Predictions of a model fitted to DFT for known or invented materials (not simulated directly):

[ML-r²SCAN] amorphous SiO2/HfO2 with an oxide layer of 75% Zr and 25% Ge (remark: a learned potential made the glass; this method failed a lab check; the HfO2 is largely crystalline): threshold shift = -0.095 V